# Machine-learning estimates

We ran ML-r2SCAN+rVV10 on Se-Ge-As glass (41 at.% Ge and 5 at.% As, balance Se) (remark: a learned potential made the glass) and found that its Young's modulus (Y) is 24.7 GPa.